Predictions of a model fitted to DFT for materials that may not exist (not simulated directly)

compound; space group; method; static dielectric constant
Mn5Zn5Cu3Bi2F30; I-4m2; ML-r²SCAN+U and HSE06; 13.3
Hg2Ti2O7; P21; ML-r²SCAN, with HSE06's ε∞; 23.9
BiMgAlS4; P4/nnc; ML-r²SCAN; 25.5
Zn5Te4S; I-4m2; ML-r²SCAN and r²SCAN+rVV10; 10.3
C7H5FeNO5; P21/c; ML-r²SCAN; 5.49
TaSeN; P21/c; ML-HSE; 20.5
LiAsMgF6; P42nm; ML-PBEsol+U; 9.9
Cu2FeGeSe4; P213; ML-HSEsol; 11.4